| crystal | method | remark | ΔE_form [eV atom⁻¹] |
|---|---|---|---|
| amorphous Ba33Zr31Hf29S7 oxide | ML-r2SCAN+rVV10 | a learned potential made the glass | -3.51 |
| amorphous As36Bi27Te37 | ML-r2SCAN+rVV10 | a learned potential made the glass | 0.00 |
| FeWB glass (atomic ratio Fe:W:B = 40:40:20) | ML-r2SCAN | a learned potential made the glass | 0.18 |
| SiPOx glass (Si:P = 93:7) | ML-r2SCAN+rVV10 | a learned potential made the glass | -2.92 |
| HfSrOx glass (Hf:Sr = 85:15) | ML-r2SCAN+rVV10 | a learned potential made the glass | -3.70 |
| Fe–Zr–H glass (73 at.% Fe, 21 at.% Zr and 6 at.% H, 2.661 g/cm3) | ML-r2SCAN+rVV10 | a learned potential made the glass | 0.22 |
| amorphous Nb37As15Se48 | ML-r2SCAN+rVV10 | a learned potential made the glass | -0.63 |
| AlPSiOx glass (Al:P:Si = 46:33:21) | ML-r2SCAN+rVV10 | a learned potential made the glass | -2.87 |